Predictions of a model fitted to DFT for possibly hypothetical materials (not first-principles results)

- Y4FeZn3 [P4/mmm]: ML-r2SCAN cohesive energy 3.38 eV per atom
- hexagonal Ca3LaSn3Ge2 [P-62m, hexagonal]: ML-r2SCAN ρλ along the most favorable axis 20.0 ×10⁻¹⁶ Ω m²
- Na2PtF6 [P321]: ML-r2SCAN maximum energy harvesting figure of merit 0.12 GPa
- orthorhombic Zr3Pd2Zn9 [Immm, orthorhombic]: ML-r2SCAN D(EF) 0.437 per eV per atom